Crystal, Space group, Theory, Remark, Result
SrCaZnSnPt₂, P2₁, ML-r2SCAN, -, Poisson ratio (ν) 0.355
Ti5Ge3 on diamond(110), -, ML-r2SCAN with HSE06 band edges, this method failed a lab check, p-type SBH 1.09 eV
AuIn₃, P2₁/m, ML-r2SCAN+rVV10, -, ρ × λ (best axis) 10.5 ×10⁻¹⁶ Ω m²
Sc₈C₃O₄Br, P2₁2₁2₁, ML-r2SCAN, -, elastic stiffness constant C33 237 GPa
Ca4Mg3Al, R-3m, ML-r2SCAN, -, bulk modulus under hydrostatic loading 29 GPa
NiPtP, I4/mcm, ML-r2SCAN, -, Young's modulus (Y) 111 GPa
HfTi₂Zn₈PtO₁₆, P2/c, ML-r2SCAN, -, density ρ 6.79 g cm⁻³
Ca3Nd2Sb3O14, C2/m, ML-r2SCAN, -, Young's modulus (Y) 208 GPa
AgBa2ReO6, Fm-3m, ML-HSE06, -, predicted E_g^dir (with SOC) 2.36 eV
ZrSn3F10, Cmcm, ML-r2SCAN+rVV10, -, predicted SOC-corrected band gap 4.20 eV
amorphous Si53La38B9 oxide, -, ML-r2SCAN+rVV10, a learned potential made the glass, average bond length d_avg 2.093 angstrom
TiSe(PO₄)₃, R3c, ML-r2SCAN+U, -, electron effective mass m_e* along the c direction 2.25 m_0